Surrogate-model predictions

According to ML-predicted r²SCAN+rVV10, Pm-3m LaPd3(100) on P4/mcc NbTe4(100) has a W_sep of 2 J m⁻². According to ML-predicted r²SCAN+rVV10, fcc Au (100)/B2 YAg (100) has a W_sep of 3.6 J m⁻². According to ML-predicted r²SCAN+rVV10, Fm-3m Ir(111) on Pm-3m PrCd(100) has a W_sep of 4.3 J m⁻². According to ML-predicted r²SCAN+rVV10, tetragonal PbTiO3 (100)/orthorhombic Bi2GeO5 (110) has a W_sep of 1.4 J m⁻². According to ML-predicted r²SCAN+rVV10, monoclinic Ba2Bi2O5 (100)/wurtzite-stannite Cu2ZnSiS4 (010) has a W_sep of 0.7 J m⁻². According to ML-predicted r²SCAN+rVV10, F-43m ZnS(110) on P31c Si3N4(10-10) has a W_sep of 1.5 J m⁻². According to ML-predicted r²SCAN+rVV10, Fm-3m Cu(100) on P-3m1 PtS2(0001) (remark: this method failed a lab check: work of separation) has a W_sep of 1.5 J m⁻². According to ML-predicted r²SCAN+rVV10, delafossite CuCrO2 (1-102)/tetragonal Ba2ZnN2 (001) has a W_sep of 1 J m⁻². At the ML-predicted r²SCAN+rVV10 level, the Ca (001)/MnP-type PdSi (011) interface (remark: this method has passed no lab check, and failed one on pairs that react) shows a W_sep of 2.4 J m⁻². According to ML-predicted r²SCAN+rVV10, cubic HfN (100)/tetragonal NbAs (001) has a W_sep of 2.9 J m⁻². At the ML-predicted r²SCAN+rVV10 level, tetragonal TaAs (101)/hexagonal TiB2 (10-11) shows a W_sep of 2.7 J m⁻². According to ML-predicted r²SCAN+rVV10, P63/mmc Co(10-10) on I4/mcm W2B(001) has a W_sep of 5.5 J m⁻². At the ML-predicted r²SCAN+rVV10 level, the Cu3Au (111)/N-ended δ-MoN-type MoN (11−20) interface (remark: this method has passed no lab check, and failed one on pairs that react) shows a W_sep of 1.7 J m⁻². According to ML-predicted r²SCAN+rVV10, P4/mmm TiAl(001) on R32 Ni3S2(10-11) has a W_sep of 4.1 J m⁻². At the ML-predicted r²SCAN+rVV10 level, Pbcn Mo2C(111) on P-6m2 NbN(10-11) shows a W_sep of 4.3 J m⁻². According to ML-predicted r²SCAN+rVV10, Pnma NiGe(101) on R-3m RbPrSe2(0001) (remark: this method failed a lab check: work of separation) has a W_sep of 0.5 J m⁻².